Estimates, from a fitted model

For each compound: ML-estimated formation enthalpy [eV atom⁻¹]; ML-estimated melting temperature [K]; ML-estimated Young modulus [gigapascals]; ML-estimated thermal conductivity [W m⁻¹ K⁻¹]; ML-estimated maximum zone-centre phonon frequency [cm^-1]
orthorhombic La0.588Bi0.392FeO3 (#62) = -2.3 1600 170 2.85 667
AsCoO4 = -1.3 1100 100 7.2 928
CuNa2O2 = -1.4 1200 80 4.21 599
RuGe2 = -0.27 1500 220 6.1 311
Pt4Ho = -0.73 2300 210 21.3 212
Tl9SbAs2S9 = -0.35 610 17 0.362 367
Ni3Ti2 = -0.39 1400 120 9.2 301
Al2V2Cd3O11 = -2.4 1400 140 2.63 910
ErTb3K9Cl21 = -2.5 950 23 0.86 287
hexagonal LaAl0.47Ni4.53 (#191) = -0.32 1600 160 20.4 318
CsAg2Pb4Br11 = -1.0 680 21 0.226 158
F0.5Br0.5H1.96 = -0.60 180 9 1.76 2781
FeTeBr = -0.44 940 35 2.39 270
Y2Lu = -0.10 1700 65 11.7 147
PdNiS3 = -0.39 1000 100 6.5 402
ordered In0.25Al0.75 = 0.02 740 52 139 277
Os2Ti = -0.28 2600 310 13.9 310
Rb3TeI3F10 = -2.0 520 18 0.56 543
AgDyO2 = -2.5 2100 90 5.6 596
In3K = -0.23 690 34 4.81 163
AlBrO = -2.5 1100 66 5.6 847
Sn3Fe4HF20 = -2.5 900 48 1.54 957
PrCe = -0.07 1000 38 9.2 136
NaErF4 = -4.0 1200 80 4.20 434
Nd5Ga24 = -0.45 1000 100 19.3 249
GePt2 = -0.39 1500 150 67 232
CeGe2O6 = -2.5 1600 170 6.6 826
Sn2Ge = 0.01 660 68 8.1 234
SnCs2I2Cl4 = -1.5 720 14 0.51 282
BiAg3Se3 = -0.20 820 25 0.241 195
SnTl2 = -0.01 460 21 21.2 87.5
Ag2Ti3O7 = -2.5 1500 110 2.15 783